# Predictions of a model fitted to DFT for real and hypothetical materials (not first-principles results)

According to ML-r²SCAN, Li3MgCaO2F3 (#10) has a modulus of rigidity (G) of 55 GPa.

At the ML-r2SCAN+rVV10 with HSE06 band edges level, Cd(0001) on WO3(001) (monoclinic tungsten trioxide structure) shows an electron barrier height of 0.3 eV.

At the ML-r²SCAN level, Er4B4O11F2 (001) (#15) (from the bulk band edges) (remark: 4f levels left out) shows an ionization potential (IP) of 7.1 eV.

At the ML-r²SCAN level, the (111) surface of Fr2O (Fm-3m) shows an ionization potential (IP) of 1.6 eV.

According to ML-r²SCAN, SrAg2PtSi (#107) has a predicted Eg of 0.0 eV.

According to ML-r2SCAN+rVV10 with HSE06 band edges, trigonal ZrSe2(0001)/cubic SnTe(110) has a valence band offset Ev(ZrSe2) − Ev(SnTe) of -0.9 eV.

According to ML-HSE06, NaOsH2Cl8 (112) (#12) (from the bulk band edges) has an ionization potential (IP) of 7.9 eV.

According to ML-HSE06, a magnesium-on-antimony antisite in ordered Mg0.75Cd0.25Sb2 (#21) (remark: further charges may be stable) has an E(+1/0) - E_VBM of 0.8 eV.

At the ML-r²SCAN level, Ag2RhCO2F6 (P-1) shows an incompressibility of 29 GPa.

According to ML-r²SCAN, NH4InSiSe4 (#33) has an incompressibility of 17 GPa.

According to ML-r²SCAN, Te4SeSO8F12 (#1) has an ε_inf of 2.7.

According to ML-r2SCAN+rVV10, Zn2InPS2 (Cmc21) has an effective mass of electrons of 0.18 m0.

According to ML-r²SCAN, MgGeSeO6 (#42) has an incompressibility of 164 GPa.

According to ML-r²SCAN, the dilute limit of Sc doping in bcc W has a dissolution energy from the elemental solute of 0.2 eV.

At the ML model of the study of adsorption in HSE06+D4 (starting from r2SCAN's structures) level, C11H8O3 (02-3) (#2) shows a F adsorption energy (HSE06+D4) of 0.6 eV.

According to ML-HSE06, Li3YGdNb19O32 (#1) has a predicted Eg of 1.1 eV.

According to ML-HSE06, Ca on F's site in Ca2(O2)F2 (P21/m) (remark: further charges may be stable) has an E(0/-1) - E_VBM of 3.8 eV.

According to ML-r²SCAN, the dilute limit of Ge doping in Ru (#194) has a dissolution energy from the elemental solute of 0.2 eV.

According to ML-r²SCAN, Ba2As2O7 (#2) (remark: without LO-TO splitting) has a highest-frequency Γ mode without LO–TO splitting of 892 1/cm.

At the ML-r2SCAN+rVV10 level, the tetragonal CuAl2(101)/cubic TaP(100) interface (remark: this method failed a lab check) shows an ideal work of separation of 1.8 J m⁻².

At the ML-HSE06 level, the (11-20) surface of Al3Si2P3 (R3m) (from the bulk band edges) shows an ionization potential (IP) of 5.6 eV.

At the ML-r²SCAN level, Al3SbSe3 (#160) shows a modulus of rigidity (G) of 25 GPa.

According to ML-r2SCAN+rVV10, BaZr2O7(O3) (P21/m) has a predicted Eg of 2.8 eV.

At the ML-r2SCAN+rVV10 level, Si2O(BO3)2 (Cm) shows a predicted Eg of 6.4 eV.